Estimates, from a fitted model

ML-estimated forbidden gap [electron volts]
Sr2Ca0.3Mg0.7MoO6: 2.68
Sn2Mg2Sb3As: 0.72
Ag2ZrF2Te2O6: 3.07
Sn2ZnEu2S6O: 1.98
NbTl3Te2S2: 1.47
Bi2Te2.98S0.02: 0.17
P-1 Ca2B8H2O14.85S0.15: 6.49
Ce3TiTlGeS9: 1.54
Ti1.02Se0.2S1.8: 0.45
GaScCdS4: 2.73
Cs2RbBi0.8Sc0.2F6: 4.97
P3Pd2: 1.06
Sn2SbO2Cl3: 2.73
BeP2: 1.70
SmYNb2O8: 4.63
MgCd2In0.08Hg0.92Se4: 1.64